Q: What does ML-DFT (r2SCAN) give for W3Sc2O12 (space group No. 60)?
A: The Debye-averaged speed of sound is 2.60 km s⁻¹.